Formula; Symmetry; Functional; C66 [GPa]
Au5La4Ge3; Cm; ML-DFT-r2SCAN; 35.9
Ir4ZrLa2Ge3; P-4m2; ML-DFT-r2SCAN; 77.9
Mo2B3; Cmcm; ML-DFT-r2SCAN; 213.7
Mg6YBa5; Cmmm; ML-DFT-r2SCAN; 10.8